Predictions of a model fitted to DFT for possibly hypothetical materials (not calculations):

With an ML model of a dielectric-dependent hybrid+SOC, we obtain for β-Al0.5In0.25Ga1.25O3/β-AlIn0.5Ga0.5O3 on β-Al0.25Ga1.75O3(010) (remark: this method failed a lab check) a conduction band offset Ec(β-AlIn0.5Ga0.5O3) − Ec(β-Al0.5In0.25Ga1.25O3) of -0.21 eV.

Calculations on LaYSc2TiAu2 (space group P-6m2) with ML-r2SCAN yield a modulus of rigidity of 26.6 GPa.

Calculations on Al replacing Be (Al_Be) in Ba3Sr9Be4O16 (space group R3) (in the growth that favours it most) with ML-r2SCAN with HSE06 band edges (remark: further charges may be stable) yield a defect formation energy E^f for a mid-gap Fermi level of -0.41 eV.

With ML-r2SCAN+rVV10, we obtain for PSe5Cl (space group P1) a conduction-band effective mass of 1.05 mₑ.

With ML-PBEsol, we obtain for a CaBeZn3CdP8(001) slab (space group P-1) an IP of 4.42 eV.

With an ML model of a learned potential, we obtain for amorphous Si86Sc8Mg6 oxynitride with 39% N a mass density (ρ) of 2.72 g/cm^3.

With ML-r2SCAN, we obtain for scandium(III) sulfide (space group C2/m) (temperature: 300) an isotopically pure average lattice thermal conductivity at 300 K (r2SCAN, BTE) of 5.2 W/(m·K).

Calculations on BaCa3Zr4Se12 (space group Pm) with ML-r2SCAN yield an isotopically pure average lattice thermal conductivity at 300 K (r2SCAN, BTE) of 1.31 W/(m·K).

With ML-r2SCAN, we obtain for the (112) surface of W5Si3 (space group I4/mcm) a work function φ of 4.35 eV.

With ML-r2SCAN+rVV10 with HSE06 band edges, we obtain for Pbcn V2C(010) on 4H SiC(0001)A (remark: this method failed a lab check) an n-type barrier height of 1.61 eV.

With ML-r2SCAN, we obtain for MgInSiN3 (space group P6_1) (remark: without LO-TO splitting) a top zone-centre optical mode of 909 cm⁻¹.

With ML-r2SCAN+rVV10 with HSE06 band edges, we obtain for Ta2Se3 (10-1) [P2_1/m] on a HgCdTe2 (100) [P-4m2] [zincblende (110)] substrate (remark: this method failed a lab check) an n-type barrier height of -0.08 eV.

With ML-TASK, we obtain for Zr2CrHgTe6 (space group Pmn2_1) a predicted energy band gap of 0.00 eV.

Calculations on Ti4InGaC2 (space group P2_12_12_1) with ML-r2SCAN yield a plasma frequency of 3.09 eV.

With ML-r2SCAN+rVV10, we obtain for bilayer FeMnS4 (remark: this method failed a lab check) a work of separation of 0.426 J/m^2.

Calculations on TaW3 (space group P4/nmm) with ML-r2SCAN yield a K0 of 288 GPa.

With ML-r2SCAN+U, we obtain for MnNi2H4O5 (space group C2/c) a modulus of rigidity of 43.2 GPa.

Calculations on a Cs4ZnCd5Te2Se6(001) slab (space group P2_1) with ML-r2SCAN+rVV10 yield a surface formation energy of 0.30 J/m^2.

With ML-r2SCAN+rVV10, we obtain for B16H30Cl4Pa4O2U (space group P-1) a predicted energy band gap of 0.03 eV.

With ML-r2SCAN, we obtain for a BaZnRuNbO6(10-11) slab (space group P6_3/mmc) a surface formation energy of 1.08 J/m^2.

With ML-r2SCAN+U+rVV10, we obtain for a BaRa2Mn3F18(11-2) slab (space group P2_1/m) a surface formation energy of 0.41 J/m^2.

With ML-HSE06, we obtain for Pd replacing Ca (Pd_Ca) in diopside-type CaMgGe2O6 (remark: further charges may be stable) a (1-/0) defect level above the top of the valence band of 4.51 eV.

With ML-r2SCAN+rVV10, we obtain for melt-quenched amorphous Zr5N48H47 (at.%, ρ = 1.831 g/cm³) (remark: a learned potential made the glass) a formation energy per atom (E_form) of -0.48 eV atom⁻¹.

Calculations on P21/m TaSe3(001) on I41/amd NbBO4(110) with ML-r2SCAN+rVV10 with HSE06 band edges (remark: this method failed a lab check) yield an n-type barrier height of 0.71 eV.

With ML-r2SCAN, we obtain for Yb4S3F6 (space group I-43d) a ΔHf of -3.37 eV atom⁻¹.

With ML-r2SCAN, we obtain for Ca2BAsN4 (space group I-4) a conduction-band effective mass of 0.74 mₑ.

With ML-r2SCAN, we obtain for BaLa3Y2AlHfO12 (space group R3m) a modulus of rigidity of 74 GPa.

Calculations on the RuAl (110)–lithium niobate-type LiNbO3 (11−20) interface with ML-r2SCAN+rVV10 with HSE06 band edges yield an n-type barrier height of 1.06 eV.

With ML-r2SCAN, we obtain for ScZr2Cu2NiBi3 (space group P3m1) a modulus of rigidity of 53 GPa.

Calculations on a CrCdO4(111) slab (space group Cmm2) (from the bulk band edges) with ML-r2SCAN yield an IP of 7.72 eV.

With ML-r2SCAN, we obtain for Li3Mn4N4 (space group Fm-3m) a predicted energy band gap of 0.00 eV.

Calculations on the Al0.4375Ga0.5625As0.4375P0.5625/In0.6875Al0.25Ga0.0625As0.9375P0.0625 heterojunction (substrate: GaAs(001)) with ML-HSE06+SOC (remark: this method failed a lab check) yield a conduction band offset Ec(In0.6875Al0.25Ga0.0625As0.9375P0.0625) − Ec(Al0.4375Ga0.5625As0.4375P0.5625) of -0.35 eV.